ML-HSE06 hybrid DFT gives Ca₆Ga₅Bi₄Sb₄ (calcium gallium bismuth antimonide) (P6₃mc) a predicted band gap E_g of 0.0 eV. ML-HSE06 hybrid DFT gives SrLaCu₂O₅ (strontium lanthanum copper oxide) (P4/mmm) a predicted band gap E_g of 0.0 eV. ML-r2SCAN meta-GGA gives amorphous Ta81Lu15P4 oxide (remark: a learned potential made the glass) a zero-frequency dielectric constant of 17. ML-r2SCAN+D4 predicts that CaLaHOCl2 (P4/nmm) has an E_form of -2.7 eV atom⁻¹. ML-r2SCAN meta-GGA gives Ba8IrIn3 (C222) a ħω_p of 1.5 eV. ML-r2SCAN+rVV10 predicts that bilayer Nb4Ir2PtSe12 (remark: this method failed a lab check) has a work of separation W_sep of 0.36 J m-2. ML-r2SCAN meta-GGA gives ScSbSe (Pnma) (temperature: 300) an isotopically pure average lattice thermal conductivity at 300 K (r2SCAN, BTE) of 3.0 W/m·K. ML-r2SCAN meta-GGA gives Ti5Ta3 (Cmmm) a predicted band gap E_g of 0.0 eV. ML-r2SCAN+rVV10 predicts that amorphous Ge₆₆Sb₃Se₂₃Te₈ (remark: a learned potential made the glass) has a modulus of elasticity of 48 GPa. an ML model of the study of a defect (r2SCAN+rVV10, against HSE06's band edges) gives interstitial H in In3AlAs4 (P-43m) (remark: further charges may be stable) a defect formation energy at mid-gap under the most favorable growth conditions of 1.8 eV. an ML model of a dielectric-dependent hybrid + spin-orbit coupling predicts that β-AlIn₀.₂₅Ga₀.₇₅O₃/β-AlIn₀.₅Ga₀.₅O₃, (010) orientation, at the in-plane lattice constant of β-Ga₂O₃ (remark: this method failed a lab check) has a valence band offset of β-AlIn₀.₂₅Ga₀.₇₅O₃ with respect to β-AlIn₀.₅Ga₀.₅O₃ of 0.0 eV. ML-r2SCAN on a learned potential's paths predicts that carbon vacancy hopping in Li₂HfRh₅C₂ (lithium hafnium rhodium carbide) (P4/mmm) (path: the easiest) has a migration barrier E_m of 2.4 eV. ML-r2SCAN+rVV10 gives the (11-2) surface plane of Sr₅Zr₂Sb₆ (strontium zirconium antimonide) (C2/c) a surface energy per unit area of 0.6 J m-2. ML-r2SCAN meta-GGA predicts that the La-Ni-Zn-Ga compound LaNi₄ZnGa₂ (R-3m) has a ħω_p of 4.5 eV. ML-r2SCAN meta-GGA predicts that TiAl2 on GaN(0001) has an interfacial energy of -0.6 J m-2. ML-r2SCAN meta-GGA gives TiAl₂/AlGaAs₂ (001) an interfacial energy of 0.9 J m-2. ML-r2SCAN+rVV10 with HSE06 band edges predicts that the LaRu₂ (110)/K₂Te (110) contact (remark: this method failed a lab check) has a Φ_Bn of 0.5 eV. ML-r2SCAN on a learned potential's paths gives palladium vacancy hopping in face-centered cubic Pd (path: the easiest) a migration barrier E_m of 1.0 eV. ML-r2SCAN with HSE06 band edges predicts that F on O's site in Ba6SnNb4O18 (R-3m) (remark: further charges may be stable) has a (+1/0) charge transition level above the VBM of 4.1 eV. ML-r2SCAN+rVV10 with HSE06 band edges gives Li₂O (111) on a Cu₂CdSiTe₄ (001) substrate a valence band offset of Li₂O with respect to Cu₂CdSiTe₄ of -1.6 eV. ML-r2SCAN meta-GGA gives Ti3SiC2 on CdS(000-1) an interfacial energy of -2.3 J m-2. ML-r2SCAN meta-GGA predicts that BaSr2Sc6Zr6Sb6S3 (Pmmn) has a predicted band gap E_g of 0.0 eV. ML-r2SCAN+D3 gives amorphous Ge27Si6As15S52 (remark: a learned potential made the glass) a ΔE_f of -0.2 eV atom⁻¹. ML-r2SCAN+rVV10 gives an AlN (10-10)/IrF₃ (10-11) stack (remark: this method failed a lab check) a W_sep of 2.8 J m-2.